Surrogate-model predictions

estimated HSE06 run on baddeleyite (ZrO2), tungsten substitutional on zirconium paired with a carbon substitutional on oxygen (W_Zr–C_O) (remark: shallow levels aren't counted) finished: (8+/6+) defect level above the top of the valence band = 1.77 eV
ML-estimated HSE06 run on 3C-SiC (space group No. 216), silicon-on-carbon antisite defect paired with a magnesium substitutional on silicon (Si_C–Mg_Si) (remark: shallow levels aren't counted) finished: (0/-) defect level above the top of the valence band = 1.31 eV
ML-predicted HSE06 run on HfO2 (space group Pca21), W on Hf's site next to a vacancy of Hf (remark: shallow levels aren't counted) finished: (4-/5-) defect level above the top of the valence band = 5.43 eV
ML-estimated HSE06 run on GaN, oxygen interstitial defect paired with a hydrogen interstitial defect (O_i–H_i) (remark: shallow levels aren't counted) finished: (+/-) defect level above the top of the valence band = 2.03 eV
ML-predicted HSE06 run on β-Ga2O3, titanium substitutional on gallium paired with an arsenic substitutional on oxygen (Ti_Ga–As_O) (remark: shallow levels aren't counted) finished: (+/0) defect level above the top of the valence band = 2.08 eV
ML-estimated HSE06 run on diamond cubic Si (space group Fd-3m), Al on Si's site next to F on Si's site (remark: shallow levels aren't counted) finished: (0/-) defect level above the top of the valence band = 1.12 eV